ML-DFT (PBEsol) predicts that the (001) surface plane of NbV2Fe3 intermetallic (space group P4/mmm, no. 123) has an electron work function of 3.80 eV.
ML-r2SCAN meta-GGA predicts that C5Fe86K9 glass (remark: a learned potential made the glass) has a mass density ρm of 6.41 g/cc.
ML-r2SCAN+rVV10 predicts that C6H6NBr (space group P21/m) has an electron effective mass m* of 3.6 m₀.
ML-r2SCAN+rVV10 with HSE06 band edges gives CaMg2N2(0001)/hexagonal Si3N4(10-10) a VBO (CaMg2N2 − Si3N4) of 0.93 eV.